README: all listed values are machine-learned estimates of what the stated method would give and should not be cited as calculations or measurements. Some random noise has been added.

For the neutral-interstitial binding energy of the Cr interstitial attached to a complex of one vacancy and four B on adjoining lattice sites in diamond-cubic Ge (Fd-3m), ML-predicted HSE yields 3.6 eV.
Within the ML-predicted r²SCAN approximation, the interfacial work of separation for magnesium (0001) in contact with V-terminated trivanadium silicide (001) across an interface containing B at a coverage of 1/3 ML (remark: not checked against measurements) takes the value 2.35 J m-2.
Our ML-predicted r2SCAN+rVV10 estimate of the relaxed separation energy per unit area for strontium stannate (001) coated with palladium (111), with 5.4 atoms/nm² of F at the boundary (remark: this method failed a lab check: a work of adhesion's change between two substrates) is about 2.2 J m-2.
Q: What is the ML-predicted r²SCAN segregation energy (dopant energy at the best interface site minus that inside the semiconductor) for Nb at an interstitial site at the interface that SiGe (100) forms with AuCu3 (remark: an idealized interface)? A: -1.1 eV.
The ML-predicted HSE binding energy for neutral defects (isolated defects minus complex) for the Ptᵢ–La_Cu complex in cuprous oxide (Pn-3m, no. 224) is about 1.6 eV.
Checked the ML-predicted HSE complex binding energy for neutral pair from neutral constituents (positive = bound) for P on Ce's site next to interstitial Na in ceria (CeO2) (Fm-3m) and got 2.0 eV.
For a system consisting of N at an interstitial site at the interface that Si3Ge (001) forms with a-Al0.5Ca0.5O0.91N0.23 (remark: an idealized interface; a learned potential made the glass), the ML-predicted r²SCAN segregation energy (energy change on moving the dopant from inside the semiconductor to its most stable interface site) is -1.8 eV.
Result for the first-neighbour pair formed by a single O atom replacing S and the Zn adatom in 1L molybdenum disulfide, ML-predicted HSE level, pair binding energy (energy of the isolated neutral defects minus that of the neutral pair): 1.3 eV.
Checked the ML-predicted r²SCAN segregation energy (best interface site versus semiconductor bulk, negative values favour pile-up) for W at an interstitial site at the buried interface of cadmium-covered SiGe (110) (remark: an idealized interface) and got -1.1 eV.
Based on ML-predicted r2SCAN+rVV10, the relaxed separation work for the rhenium (0001)/molybdenum monocarbide (10-10) junction incorporating O at a dose of 4.9e14 cm^-2 (remark: this method has passed no lab check, and failed one on pairs that react) is estimated at 2.9 J m-2.
For the pairing energy (neutral pair from neutral constituents, > 0 is attractive) for a complex of a calcium-for-boron substitution and a zirconium-for-boron substitution (Ca_B–Zr_B) in boron nitride (BN) (F-43m), the ML-predicted HSE value is about 3.94 eV.
For reference, the ML-predicted r²SCAN work of separation (relaxed, with the impurity staying on whichever surface gives the lower energy) for an interface holding 0.39 ML of C between titanium nitride (001) and BaO-terminated barium titanate (001) (remark: not checked against measurements) is 0.2 J m-2.
Turning to the H_i defect at the boundary between SiGe (100) and a film of nickel disilicide (remark: an idealized interface), the ML-predicted r²SCAN segregation energy (energy change on moving the dopant from inside the semiconductor to its most stable interface site) amounts to -1.38 eV.
Question: For a vacancy whose nearest neighbours include two Se and two N in α-germanium (remark: all defects neutral), what is the overall binding energy in ML-predicted HSE? Answer: about 7.8 eV.
